Properties predicted by machine learning for possibly hypothetical materials.

According to ML-DFT (r2SCAN), Pd<sub>3</sub>LaBa<sub>2</sub>Ge<sub>4</sub> (P-4m2, No. 115) has an average sound velocity of 2.16 km s⁻¹.